Output of a DFT surrogate (not simulated directly):

a NiP$_3$/diamond(111) stack was studied in ML-DFT (r2SCAN), where its interface energy equals 3.17 J m⁻².
tetragonal Ca$_3$As$_2$ (space group P$\bar{4}$c2) was studied in ML-DFT (r2SCAN), where its hole mass equals 1.12 m_e.